Surrogate-model predictions

ML-HSE06 predicts that Sc substituting for Ga beside Cl on the N site in hexagonal GaN has a binding energy (positive if they attract) (between neutral defects) of 0.26 eV.

ML-estimated HSE06 gives a complex of Al at a Zr site and Ba in place of one Zr atom in monoclinic ZrO2 a binding energy (positive if they attract) (between neutral defects) of 1.89 eV.

ML-HSE06 gives a nearest-neighbor pair of a C interstitial and Fe substituting for Si in 4H-SiC (P63mc) (remark: shallow levels aren't counted) a E_C − ε(+1/0) of 2.05 eV.

surrogate HSE06 predicts that the nearest-neighbour pair of interstitial Li and Mn occupying one Hf site in monoclinic HfO2 (remark: shallow levels aren't counted) has a ε(+1/0) measured down from the conduction band edge of 4.22 eV.